These calculated values have been blurred a little, so none is exact

| Crystal | Space group | System | Method | Result |
|---|---|---|---|---|
| β-trisilicon tetranitride | #176 | diffusion of interstitial Mn, q = 0, unpaired electrons: 3 | approximate r²SCAN | migration barrier along [0 0 1] 0.41 eV |
| hexagonal lanthanum(III) oxide | #164 | La-vacancy-assisted migration of La-site Ti, q = -2 | approximate HSE06 | migration energy barrier Em parallel to the (0 0 1) plane 2.08 eV |
| zinc-blende ZnTe | #216 | diffusion of interstitial Ag, q = +1 | approximate r²SCAN | E_mig for 3D diffusion 0.06 eV |
| SnO2 | P42/mnm | Fe migration by the interstitial mechanism, rutile, charge +3, unpaired electrons: 5 | approximate r²SCAN | migration barrier along [0 0 1] 0.24 eV |
| hexagonal boron nitride | #194 | diffusion of interstitial Cu, q = 0, unpaired electrons: 1 | approximate r²SCAN | migration energy barrier Em parallel to the (0 0 1) plane 0.25 eV |